Values estimated by a neural network for real and hypothetical materials

At the ML-r2SCAN+U+rVV10 level, C<sub>6</sub>H<sub>18</sub>Sn<sub>2</sub>O<sub>16</sub> [#2] shows a hole effective mass m<sub>h</sub>* of 10.3 m₀. At the ML-r2SCAN+rVV10 level, F<sub>5</sub>MgSb [#14] shows a hole effective mass m<sub>h</sub>* of 3.9 m₀.